Estimated by a model fitted to DFT

[ML-estimated HSE06] m-HfO2, Y occupying one Hf site next to the N_i defect (remark: shallow levels aren't counted): thermodynamic charge transition level (+1/0) from the valence band = 2.21 eV